Machine-learning estimates for known or invented materials:

| compound | space group | theory | energy at which direct absorption first reaches 1 per micrometre [eV] |
|---|---|---|---|
| Hg1 I1 O3 | #61 | ML-r²SCAN+rVV10 shifted to the HSE06 gap | 3.6 |
| HfH38C22O18 | P-1 | ML-r²SCAN shifted to the HSE06 gap+SOC | 4.2 |
| As1 I1 K4 | #15 | ML-r²SCAN+rVV10 shifted to the HSE06 gap | 1.2 |
| Br1 H8 N1 Ta2 | #15 | ML-r²SCAN+rVV10 shifted to the HSE06 gap | 2.0 |
| Be2AsBr | I-42d | ML-r²SCAN+rVV10 shifted to the HSE06 gap | 3.8 |
| Al2 O6 Sr1 Te1 | #15 | ML-r²SCAN shifted to the HSE06 gap | 4.8 |
| Mg(NH3)(H5BN)2 | P21/c | ML-r²SCAN+rVV10 shifted to the HSE06 gap | 6.9 |
| Cu1 F6 N2 P1 | #198 | ML-r²SCAN+rVV10 shifted to the HSE06 gap | 6.1 |
| AgScTl2Cl6 | R3 | ML-r²SCAN+rVV10 shifted to the HSE06 gap | 4.6 |
| Al1 As3 Zn3 | #119 | ML-r²SCAN+rVV10 shifted to the HSE06 gap | 1.6 |
| Cu4 Mg1 O13 Rb1 V3 | #11 | ML-r²SCAN shifted to the HSE06 gap | 3.5 |
| Ag3 Al1 Se3 | #14 | ML-r²SCAN+rVV10 shifted to the HSE06 gap | 1.7 |
| N5 O24 W4 | #9 | ML-r²SCAN+U shifted to the HSE06 gap | 2.4 |
| As3 Cr1 O8 | #8 | ML-r²SCAN+U shifted to the HSE06 gap | 3.9 |
| Na7 P4 Ta1 | #137 | ML-r²SCAN shifted to the HSE06 gap | 2.3 |
| Cs2 Pt3 Se4 | #69 | ML-r²SCAN+rVV10 shifted to the HSE06 gap | 2.3 |